At the ML-HSE06 + spin-orbit coupling level, In0.125Al0.5Ga0.375As/GaAs0.9375P0.0625 on GaAs(001) (remark: this method failed a lab check) shows a hole barrier from the first layer into the second of -0.2 eV.